Learned estimates of DFT results for known or invented materials (not calculations).

RbAg2 in P6/mmm, Rb/Ag site exchange, charge: 0; ML-r2SCAN meta-GGA; defect formation energy E_form of a closely spaced antisite pair: 2.0 eV
ordered BeSn0.5Si0.5P2 in I-4, Sn/Si site exchange, charge: 0; ML-r2SCAN meta-GGA; defect formation energy E_form of a closely spaced antisite pair: 0.1 eV
Cs3CoO4 in P2_13, Cs/Co site exchange, charge: 0; ML-r2SCAN+U; defect formation energy E_form of a closely spaced antisite pair: 3.4 eV
NdRuGe in P4/nmm, Ge/Ru site exchange, charge: 0; ML-r2SCAN meta-GGA; defect formation energy E_form of a closely spaced antisite pair: 2.8 eV